Neural-network predictions for possibly hypothetical materials.

ML-r2SCAN with HSE06 band edges run on Co on top of Ge(100) (remark: this method failed a lab check) finished: Schottky barrier to the conduction band = 0.59 eV
ML-r2SCAN with HSE06 band edges run on ScZn12 on top of Si(110) (remark: this method failed a lab check) finished: Schottky barrier to the conduction band = 0.47 eV
ML-r2SCAN with HSE06 band edges run on ZrIr3 on AlGaN2(000-1) (remark: this method failed a lab check) finished: Schottky barrier to the conduction band = 2.24 eV
ML-r2SCAN with HSE06 band edges run on Rh2Ge on top of AlGaAs2(001) (remark: this method failed a lab check) finished: Schottky barrier to the conduction band = 0.96 eV